Estimated by a model fitted to DFT

trigonal Ag2F(01-11) with a cubic Cr3Si(110) overlayer | surrogate r²SCAN+rVV10 | work of separation 3.25 J/m²
tetragonal MgH2(100) with a cubic HfRu(100) overlayer | surrogate r²SCAN+rVV10 (remark: this method failed a lab check: work of separation) | work of separation 2.84 J/m²